Estimates, from a fitted model

For each compound: ML-estimated highest phonon frequency ω_max [cm⁻¹]; ML-estimated rigidity [GPa]; ML-estimated hardness [gigapascals]; ML-estimated Debye characteristic temperature [kelvin]
I6K2Os 198, 5.4, 0.78, 101
CsZnBr3 230, 6.0, 0.57, 120
Sr3P7N11 1154, 63, 10.4, 540
Cl2MnO6 (#19) 1138, 10.0, 1.87, 240
GaN0.44P0.56 592, 72, 11.5, 486
SrCu3Si4O12 1055, 51, 9.4, 523
K4MgP2 406, 8.1, 1.20, 228
SSc6Se4.8Te0.2 328, 44.2, 4.08, 343
FeO6V2 901, 38.3, 6.5, 419
HoB4Fe3O12 1314, 64, 10.0, 562
Ag3S4Ta 405, 10.2, 1.26, 157
CrKO7Ta2 912, 84, 10.3, 450
In0.4Bi1.6S3 299, 20.3, 1.32, 196
Ge7Mg6S20 438, 23.7, 2.89, 319
NO2SmTi 737, 113, 11.4, 501
Dy2MnCuN2O11 1403, 35.0, 4.39, 362